{"formula": "NiInW2O8", "sg": "P1", "case": "(001) surface, from the bulk band edges", "xc": "ML-r²SCAN+U", "valence band maximum below the vacuum level [eV]": 5.35}
{"formula": "NdTeF", "sg": "P4/nmm", "case": "(100) surface, from the bulk band edges", "xc": "ML-HSE06", "remark": "4f levels left out", "valence band maximum below the vacuum level [eV]": 4.93}